Estimated by a model fitted to DFT

crystal & theory & remark & work of separation [J m⁻²] \\
\hline
stannite-type Cu2CdSnTe4 (101) with a face-centered cubic Pt (111) overlayer & ML-estimated r²SCAN+rVV10 & this method failed a lab check: work of separation & 2.31 \\
tetragonal MnPd (101) with a rutile-type IrO2 (100) overlayer & ML-estimated r²SCAN+rVV10 & - & 3.23 \\
kesterite-type Cu2ZnSnS4 (100) with a tetragonal W2B (001) overlayer & ML-estimated r²SCAN+rVV10 & this method failed a lab check: work of separation & 3.38 \\
orthorhombic KAs (001) with a PbFCl-type LaSF (001) overlayer & ML-estimated r²SCAN+rVV10 & - & 0.42 \\